Estimated by a model fitted to DFT

formula, symmetry, case, theory, remark, result
beta-Si₃N₄, -, S_N-Sr_Si pair, ML-predicted HSE06, -, "binding energy of the complex ((S_N-Sr_Si)³⁻ formed from S_N⁻ + Sr_Si²⁻, energy cost of separating the pair) -0.08 eV"
alpha-quartz GeO₂, #152, F_O-Liᵢ pair, ML-predicted HSE06, -, "binding energy of the complex (Fermi energy at mid-gap, energy cost of separating the pair) -0.62 eV"
4H-SiC, P63mc, Al on Si's site next to interstitial Be, ML-predicted HSE06, -, "binding energy of the complex ((Al_Si-Beᵢ)⁻ formed from Al_Si⁻ + Beᵢ⁰, energy cost of separating the pair) 0.19 eV"
ceria (CeO2), Fm-3m, As on O's site next to interstitial Cr, ML-HSE06, shallow levels aren't counted, (8+/7+) charge transition level above the VBM 1.02 eV
antiferrodistortive SrTiO₃, -, Si_O-Naᵢ pair, ML-HSE06, -, "binding energy of the complex ((Si_O-Naᵢ)⁰ formed from Si_O⁻ + Naᵢ⁺, energy cost of separating the pair) 0.1 eV"
zinc-blende SiGe, -, "B_Ge-S_Ge pair, ordered arrangement of the alloy atoms", ML-HSE06, shallow levels aren't counted, (+/0) charge transition level above the VBM 0.82 eV
diamond-cubic Ge, Fd-3m, Bi on Ge's site next to Te on Ge's site, estimated HSE06, -, "binding energy of the complex (Fermi energy at the valence band edge, energy cost of separating the pair) -0.69 eV"
monoclinic HfO₂, -, Hf-site In complexed with the vanadium interstitial, estimated HSE06, shallow levels aren't counted, (0/−) charge transition level above the VBM 4.27 eV
Si-I, -, Beᵢ-Hᵢ pair, ML-HSE06, -, "binding energy of the complex (Fermi energy at the conduction band edge, energy cost of separating the pair) 1.05 eV"
bixbyite In₂O₃, #206, Be_In-Ca_In pair, surrogate HSE06, shallow levels aren't counted, (+/0) charge transition level above the VBM 0.75 eV
monoclinic ZrO₂, -, Al_Zr-Re_Zr pair, ML-predicted HSE06, -, "binding energy of the complex ((Al_Zr-Re_Zr)³⁺ formed from Al_Zr⁰ + Re_Zr³⁺, energy cost of separating the pair) 0.36 eV"
GaSb, F-43m, "Mo migration by the vacancy mechanism, zinc-blende, on Ga's site, paired with a vacancy of Ga, charge -2", ML-estimated r2SCAN, -, migration barrier 1.86 eV
cubic diamond (C), -, Be_C-Be_C pair, surrogate HSE06, -, "binding energy of the complex ((Be_C-Be_C)⁰ formed from Be_C⁰ + Be_C⁰, energy cost of separating the pair) 4.23 eV"
wurtzite GaN, P63mc, Fe on Ga's site next to interstitial C, ML-HSE06, -, "binding energy of the complex ((Fe_Ga-Cᵢ)⁰ formed from Fe_Ga⁰ + Cᵢ⁰, energy cost of separating the pair) 0.96 eV"
theta-Al₂O₃, #12, Ni_Al-Mnᵢ pair, ML-estimated HSE06, -, "binding energy of the complex ((Ni_Al-Mnᵢ)²⁻ formed from Ni_Al²⁻ + Mnᵢ⁰, energy cost of separating the pair) 0.91 eV"
zinc-blende CdTe, -, "V_Te-mediated O_Te diffusion, q=0", ML-predicted r2SCAN, -, migration barrier 1.68 eV
α-quartz SiO2, P3221, K on Si's site next to interstitial Si, estimated HSE06, shallow levels aren't counted, (−/2−) charge transition level above the VBM 5.69 eV
indium gallium zinc oxide InGaZnO₄, #10, "Li_Ga-Re_Zn pair, ordered arrangement of the alloy atoms", estimated HSE06, -, "binding energy of the complex (neutral pair from neutral constituents, energy cost of separating the pair) 5.35 eV"
rutile SnO2, P42/mnm, Al on Sn's site next to B on Sn's site, estimated HSE06, -, "binding energy of the complex ((Al_Sn-B_Sn)⁰ formed from Al_Sn⁰ + B_Sn⁰, energy cost of separating the pair) 1 eV"
cubic InP, #216, Ca_In-Beᵢ pair, ML-predicted HSE06, -, "binding energy of the complex (neutral pair from neutral constituents, energy cost of separating the pair) 2.34 eV"
A-La₂O₃, -, C_La-Niᵢ pair, ML-HSE06, -, "binding energy of the complex ((C_La-Niᵢ)⁴⁺ formed from C_La⁺ + Niᵢ³⁺, energy cost of separating the pair) 1.07 eV"
2H-MoS₂, #194, C_S-La_Mo pair, ML-predicted HSE06, -, "binding energy of the complex ((C_S-La_Mo)⁺ formed from C_S⁰ + La_Mo⁺, energy cost of separating the pair) 1.33 eV"
cubic Y₂O₃, -, Si_Y-Liᵢ pair, ML-HSE06, -, "binding energy of the complex ((Si_Y-Liᵢ)⁻ formed from Si_Y⁻ + Liᵢ⁰, energy cost of separating the pair) 1.35 eV"
CoSi2, Fm-3m, "Sn migration by the vacancy mechanism, fluorite-type, on Si's site, paired with a vacancy of Si", surrogate r2SCAN, -, migration barrier 2.11 eV
zinc-blende AlAs, F-43m, interstitial F next to interstitial F, ML-HSE06, -, "binding energy of the complex (neutral pair from neutral constituents, energy cost of separating the pair) 1.75 eV"
zinc-blende GaAs, -, Ba_Ga-Si_Ga pair, surrogate HSE06, -, "binding energy of the complex (Fermi energy at the valence band edge, energy cost of separating the pair) 0.15 eV"
HfSiO₄, #141, Al_Si-V_Si pair, ML-predicted HSE06, shallow levels aren't counted, (2−/5−) charge transition level above the VBM 3.4 eV
zircon (ZrSiO₄), -, Mg_Zr-Sn_Zr pair, estimated HSE06, shallow levels aren't counted, (2−/4−) charge transition level above the VBM 5.55 eV
magnesium oxide MgO, #225, Sc_Mg-Y_Mg pair, ML-predicted HSE06, shallow levels aren't counted, (2+/+) charge transition level above the VBM 5.63 eV
wurtzite ZnO, #186, Oᵢ-Znᵢ pair, ML-HSE06, -, "binding energy of the complex (neutral pair from neutral constituents, energy cost of separating the pair) 0.38 eV"
sinoite (Si₂N₂O), -, Mn_Si-Zr_Si pair, ML-estimated HSE06, -, "binding energy of the complex (Fermi energy at mid-gap, energy cost of separating the pair) 0.38 eV"
zinc-blende GaP, -, "Nbᵢ migration, q=+1", ML-r2SCAN, -, migration barrier 1.4 eV